Values estimated by a neural network for possibly hypothetical materials

Crystal & Space group & Case & Method & Remark & Result \\
\hline
CsKPdS$_2$ & Imm2 & - & ML-r2SCAN+rVV10 & - & effective mass of electrons 1.01 m_e \\
HfTaV$_{13}$TeO$_{36}$ & P312 & - & ML-HSE & - & electronic dielectric constant 4.27 \\
VZn$_{11}$Ni$_3$O$_{17}$ & C2/m & (20$\bar{1}$)-oriented surface & ML-r2SCAN+U+rVV10 & - & surface energy γ 1.32 J/m2 \\
a-Ti$_{0.84}$La$_{0.16}$O$_{1.92}$ & - & - & ML-r2SCAN+rVV10 & a learned potential made the glass & E 115 GPa \\
La$_3$NbAu$_2$ & P4/mmm & - & ML-r²SCAN & - & modulus of elasticity in shear 19.0 GPa \\
R-3m Bi(01-12) on P63mc ZnO(10-10) & - & - & ML-r2SCAN+rVV10 & this method failed a lab check & work of separation 0.65 J/m2 \\
KRe$_2$O$_4$F$_7$ & P2/c & (010)-oriented surface & ML-r2SCAN+rVV10 & - & surface energy γ 0.18 J/m2 \\
LaPt$_3$ & Pm$\bar{3}$m & (111)-oriented surface & ML-RPBE & - & ΔE_O (RPBE) 0.60 eV \\